Machine-learning estimates for real and hypothetical materials.

With ML-r2SCAN meta-GGA, we obtain for Y11Ac5O24 in P1 a sub-bandgap reflectance of 0.103. With ML-r2SCAN+rVV10 shifted to the HSE06 gap, we obtain for RbCd4As3 in P4/mmm an index of refraction at 589 nm for light polarized perpendicular to the c-axis of 4.02. With ML-r2SCAN meta-GGA, we obtain for Mg6In2FeO in Fm-3m an interband contribution to ε2 at 1 eV of 29.9. With ML-r2SCAN meta-GGA, we obtain for Li3Ni13 in Amm2 a spin polarization of the current of 57 %. Calculations on Al4ZnFe5 in P4/mmm with ML-r2SCAN meta-GGA yield a hyperbolic bandwidth of 0.000 eV. Calculations on the N(O) defect in monocalcium gallate in Pna21 (growth conditions giving the lowest defect formation energy) with ML-r2SCAN with HSE06 band edges (remark: further charges may be stable) yield an energy of formation for net charge -1 with the electron chemical potential at the VBM of 5.12 eV. With ML-r2SCAN meta-GGA, we obtain for Ta4ZnN6 in Cmcm a D(EF) of 0.193 per eV per atom. Calculations on WCa2SrN4 in Pmn21 with ML-r2SCAN meta-GGA yield an e⁻ polaron eff. mass of 1.47 mₑ.